Estimates for ideal, clean interfaces

NiMnSb(110) deposited on YRh2(110) by surrogate r²SCAN+rVV10 → ideal work of separation 3.2 J/m2
RuB2(110) deposited on TiH2(101) by surrogate r²SCAN+rVV10 → ideal work of separation 3.2 J/m2
Sb(0001) deposited on LiGa(111) by surrogate r²SCAN+rVV10 → ideal work of separation 0.7 J/m2
ZrSi2(010) deposited on Ta2GaC(0001) by surrogate r²SCAN+rVV10 → ideal work of separation 5.3 J/m2
Ni3Si(111) deposited on TaSi2(0001) by surrogate r²SCAN+rVV10 → ideal work of separation 5 J/m2
Nb2Se3(10-1) deposited on RuGe(100) by surrogate r²SCAN+rVV10 (remark: this method failed a lab check: work of separation) → ideal work of separation 1.2 J/m2
F-43m InP(110) on R-3m CuAlO2(01-12) by surrogate r²SCAN+rVV10 → ideal work of separation 0.8 J/m2
CaS(100) deposited on SrTiN2(001) by surrogate r²SCAN+rVV10 → ideal work of separation 1.3 J/m2
MgAg(100) deposited on CaCd2Sb2(0001) by surrogate r²SCAN+rVV10 (remark: this method failed a lab check: work of separation) → ideal work of separation 1.2 J/m2
Pt3Sn(111) on V-ended V3Si(001) (A15 structure) by surrogate r²SCAN+rVV10 (remark: this method has passed no lab check, and failed one on pairs that react) → ideal work of separation 4.1 J/m2
RuO2(100) deposited on BaSiN2(010) by surrogate r²SCAN+rVV10 (remark: this method failed a lab check: work of separation) → ideal work of separation 1.1 J/m2
Cd(10-10) deposited on Ta2C(01-11) by surrogate r²SCAN+rVV10 → ideal work of separation 2.4 J/m2
ScSb(100) deposited on Cu2CdGeTe4(110) by surrogate r²SCAN+rVV10 (remark: this method failed a lab check: work of separation) → ideal work of separation 0.7 J/m2
LaSe(100) deposited on Re(10-10) by surrogate r²SCAN+rVV10 → ideal work of separation 2.7 J/m2
P63/mmc Be(10-10) on P2/c MgWO4(110) by surrogate r²SCAN+rVV10 (remark: this method failed a lab check: work of separation) → ideal work of separation 1.2 J/m2
NbP(101) deposited on Pt(100) by surrogate r²SCAN+rVV10 → ideal work of separation 4.7 J/m2
HfSi(001) deposited on MgAl2Se4(0001) by surrogate r²SCAN+rVV10 (remark: this method failed a lab check: work of separation) → ideal work of separation 0.7 J/m2
MgSiAs2(100) deposited on MnPS3(001) by surrogate r²SCAN+rVV10 → ideal work of separation 0.4 J/m2
Ce(111)/TiO2(001) (anatase structure) interface by surrogate r²SCAN+rVV10 (remark: this method failed a lab check: a work of adhesion's change between two substrates) → ideal work of separation 2.4 J/m2
CuAu3(111) deposited on Ti(0001) by surrogate r²SCAN+rVV10 → ideal work of separation 4.4 J/m2
V2GaC(0001) deposited on HfS3(001) by surrogate r²SCAN+rVV10 (remark: this method failed a lab check: work of separation) → ideal work of separation 3.4 J/m2
Hf(10-11) deposited on RbLaS2(10-11) by surrogate r²SCAN+rVV10 (remark: this method failed a lab check: work of separation) → ideal work of separation 1.2 J/m2
LaMg(100) deposited on LaRh(001) by surrogate r²SCAN+rVV10 → ideal work of separation 1.9 J/m2
Hf3Si2(110) deposited on HfIr3(111) by surrogate r²SCAN+rVV10 → ideal work of separation 5.1 J/m2
Ca(001)/TiSi2(010) (C54 structure) interface by surrogate r²SCAN+rVV10 (remark: this method has passed no lab check, and failed one on pairs that react) → ideal work of separation 2 J/m2
Pm-3m LuPd(110) on Pm-3m Cu3Au(111) by surrogate r²SCAN+rVV10 → ideal work of separation 2.9 J/m2
cubic CdS(110) deposited on TiNiSn(110) by surrogate r²SCAN+rVV10 → ideal work of separation 2.1 J/m2
CaPtF6(11-20) deposited on SiO2(101) (I-42d) by surrogate r²SCAN+rVV10 → ideal work of separation 1.3 J/m2
LaOF(101) deposited on KTbS2(0001) by surrogate r²SCAN+rVV10 → ideal work of separation 0.3 J/m2
Bi2Ru2O7(110) deposited on Cs2TeCl6(110) by surrogate r²SCAN+rVV10 (remark: this method failed a lab check: work of separation) → ideal work of separation 0.6 J/m2
CuS2(110) deposited on cubic SrZrO3(110) by surrogate r²SCAN+rVV10 (remark: this method failed a lab check: work of separation) → ideal work of separation 1.3 J/m2
LaSb(100) deposited on Ag(110) by surrogate r²SCAN+rVV10 → ideal work of separation 1.2 J/m2